Neural-network predictions for known or invented materials:

ML-r²SCAN+rVV10 run on GaOI homobilayer (remark: this method failed a lab check) finished: separation energy per unit area = 0.232 J m⁻²
ML-r²SCAN+rVV10 run on bilayer Bi2Te3 (remark: this method failed a lab check) finished: separation energy per unit area = 0.301 J m⁻²
ML-r²SCAN+rVV10 run on FeBr2 homobilayer (remark: this method failed a lab check) finished: separation energy per unit area = 0.214 J m⁻²
ML-r²SCAN+rVV10 run on FeHf2N2Te2 homobilayer (remark: this method failed a lab check) finished: separation energy per unit area = 0.340 J m⁻²
ML-r²SCAN+rVV10 run on Ta4Fe2PdBr12 homobilayer (remark: this method failed a lab check) finished: separation energy per unit area = 0.246 J m⁻²
ML-r²SCAN+rVV10 run on bilayer Pd2SbSe2 (remark: this method failed a lab check) finished: separation energy per unit area = 0.573 J m⁻²
ML-r²SCAN+rVV10 run on Tl2Si4O11 homobilayer (remark: this method failed a lab check) finished: separation energy per unit area = 0.339 J m⁻²
ML-r²SCAN+rVV10 run on Cu3Se2O6I2 homobilayer (remark: this method failed a lab check) finished: separation energy per unit area = 0.258 J m⁻²
ML-r²SCAN+rVV10 run on TaF4 homobilayer (remark: this method failed a lab check) finished: separation energy per unit area = 0.444 J m⁻²
ML-r²SCAN+rVV10 run on TaC4O4F(H2O)2 homobilayer (remark: this method failed a lab check) finished: separation energy per unit area = 0.377 J m⁻²
ML-r²SCAN+rVV10 run on ThS2 homobilayer (remark: this method failed a lab check) finished: separation energy per unit area = 0.353 J m⁻²
ML-r²SCAN+rVV10 run on FeSiTe3 homobilayer (remark: this method failed a lab check) finished: separation energy per unit area = 0.293 J m⁻²